Surrogate-model predictions

[surrogate r2SCAN+rVV10] tetragonal CuAl₂(110)/rhombohedral Cs₂O(101̄4) (remark: this method failed a lab check: work of separation): W_sep = 1.31 J/m2
[surrogate r2SCAN+rVV10] hexagonal Zr₃Al₃C₅(0001)/tetragonal NbPd₃(112): W_sep = 3.71 J/m2
[surrogate r2SCAN+rVV10] cubic Pd₁₆S₇(110)/cubic TbTe(100): W_sep = 2.12 J/m2
[surrogate r2SCAN+rVV10] cubic Au(111)/cubic BaF₂(110) (remark: this method failed a lab check: work of separation): W_sep = 0.41 J/m2
[surrogate r2SCAN+rVV10] C2/m TiO(201) on P4/nmm SrHCl(001) (remark: this method failed a lab check: work of separation): W_sep = 0.46 J/m2
[surrogate r2SCAN+rVV10] TiAl(101)/GeO₂(0001) (quartz type) (remark: this method failed a lab check: a work of adhesion's change between two substrates): W_sep = 1.34 J/m2
[surrogate r2SCAN+rVV10] orthorhombic GdAlO₃(100)/orthorhombic ZnSiN₂(010): W_sep = 2.03 J/m2
[surrogate r2SCAN+rVV10] I4/mmm Sr2ZnN2(001) on Fm-3m GeTe(100): W_sep = 0.63 J/m2
[surrogate r2SCAN+rVV10] Hf(0001)/α-MoB-type MoB(110) (remark: this method has passed no lab check, and failed one on pairs that react): W_sep = 4.66 J/m2
[surrogate r2SCAN+rVV10] cubic Ir₂P(110)/tetragonal NbAs(103): W_sep = 2.62 J/m2
[surrogate r2SCAN+rVV10] orthorhombic ZrGe₂(010)/cubic TiC(100): W_sep = 2.36 J/m2
[surrogate r2SCAN+rVV10] tetragonal MnPt(110)/cubic Rh(100): W_sep = 4.55 J/m2
[surrogate r2SCAN+rVV10] cubic Nb(110)/rhombohedral ZnSnF₆(011̄2) (remark: this method failed a lab check: work of separation): W_sep = 2.44 J/m2
[surrogate r2SCAN+rVV10] tetragonal TiSb₂(110)/orthorhombic Ag₂SO₄(111) (remark: this method failed a lab check: work of separation): W_sep = 1.31 J/m2
[surrogate r2SCAN+rVV10] hexagonal Ru(101̄0)/cubic Ti₃AlC(100): W_sep = 4.99 J/m2
[surrogate r2SCAN+rVV10] Fd-3m Ge(100) on P4/nmm ThOTe(001): W_sep = 0.94 J/m2